These calculated values have been blurred a little, so none is exact.

Within the approximate r2SCAN approximation, the upper-bound estimate of the three-dimensional migration energy barrier for Cl_i diffusion in rutile SnO2 (singly positive) takes the value about 1.16 eV.
Applied to P_i diffusion in wurtzite ZnO (triply positive) (remark: In r2SCAN a form with the displaced host atom further from the guest, or the host further rearranged, lies up to 0.3 eV below the lowest compact form; At the lowest form or the saddle a carrier is only weakly bound, and spreads over much of the supercell), approximate r2SCAN gives the upper-bound estimate of the three-dimensional migration energy barrier as 1.55 eV.
The approximate r2SCAN data give the upper-bound estimate of the three-dimensional migration energy barrier for N_i diffusion in monoclinic ZrO2 (triply negative) (remark: The r2SCAN search in 96 sites also met a path whose top is at only about 1.2 eV) as about 3.17 eV.
At the approximate r2SCAN level, the upper-bound estimate of the three-dimensional migration energy barrier for Sn migration by the interstitial mechanism in SiO2 (P3221, α-quartz, charge 0) (remark: r2SCAN's barrier changed by +0.57 eV from the smaller supercell to the larger, so it may not be converged in the cell's size; The lowest form's or the saddle's largest moves, in the smaller cell and then in HSE06, add up to over 0.8 Å, so HSE06's value is less sure) is 1.69 eV.
If you need the upper-bound estimate of the three-dimensional migration energy barrier for vacancy-mediated Be diffusion on the Ga sublattice in wurtzite GaN (net charge -4) (remark: The guest and the vacancy have formal charges of one sign, so they may repel, and be kept together only by the definition), approximate r2SCAN gives about 2.23 eV.
